Machine-learning estimates, not calculations

estimated r2SCAN gives diffusion of interstitial nickel in tetragonal ZrO2 (P4_2/nmc) (doubly positive) a migration barrier of 2.31 eV.

ML-predicted HSE06 predicts that the (Cu_i + N_O) complex in beta-Ga2O3 (C2/m) (remark: shallow levels aren't counted) has an ε(+/2+) − E_v of 1.47 eV.

ML-estimated HSE06 gives Ge on C's site next to Li on Si's site in 4H-SiC (P63mc) an association energy ((Ge_C–Li_Si)^{0} formed from Ge_C^{0} + Li_Si^{0}, positive = bound) of 1.82 eV.

ML-HSE06 gives the (Se_O + Fe_Si) complex in α-quartz SiO2 (P3_221) (remark: shallow levels aren't counted) an E_c − ε(0/+) of 5.55 eV.

ML-predicted HSE06 predicts that the (O_N + La_Si) complex in β-Si3N4 (P6_3/m) has an association energy ((La_Si–O_N)^{+} formed from La_Si^{0} + O_N^{+}, positive = bound) of 1.37 eV.

ML-r2SCAN gives diffusion of interstitial nitrogen in monoclinic HfO2 (P2_1/c) (triply positive) a migration barrier of 1.88 eV.

ML-predicted HSE06 gives the (Sr_La + As_La) complex in hexagonal La2O3 (P-3m1) an association energy ((As_La–Sr_La)^{2+} formed from As_La^{2+} + Sr_La^{0}, positive = bound) of 0.55 eV.

ML-estimated HSE06 predicts that Zr on Sn's site next to a vacancy of Sn in rutile SnO2 (P42/mnm) has an association energy (neutral defects, positive = bound) of 1.12 eV.

ML-HSE06 gives C on B's site next to Ta on B's site in h-BN (P63/mmc) (remark: shallow levels aren't counted) an ε(+/2+) − E_v of 2.08 eV.

estimated HSE06 gives the (Cl_i + As_Ga) complex in ZB GaAs an association energy ((As_Ga–Cl_i)^{+} formed from As_Ga^{+} + Cl_i^{0}, positive = bound) of 1.08 eV.

estimated HSE06 gives the (F_i + W_Ga) complex in wurtzite GaN an association energy ((W_Ga–F_i)^{2+} formed from W_Ga^{3+} + F_i^{-}, positive = bound) of 1.69 eV.

ML-predicted HSE06 gives vanadium in an interstitial position neighboring a silicon vacancy in diamond cubic Si an association energy ((V_Si–vanadium_i)^{-} formed from V_Si^{-} + vanadium_i^{0}, positive = bound) of 3.01 eV.

ML-predicted r2SCAN gives N migration by the interstitial mechanism in Al2O3 (C2/m) (θ-phase, charge +3) a migration barrier of 1.22 eV.

ML-HSE06 gives the calcium–vacancy pair moving on the germanium sublattice in rutile GeO2 (P4_2/mnm) (net charge -6) a migration barrier of 2.51 eV.

estimated HSE06 predicts that the (V_Si + Ge_Hf) complex in HfSiO4 (I4_1/amd) (remark: shallow levels aren't counted) has an ε(0/+) − E_v of 0.58 eV.

surrogate r2SCAN gives diffusion of interstitial chromium in zincblende CdTe (F-43m) (singly positive) a migration barrier of 0.48 eV.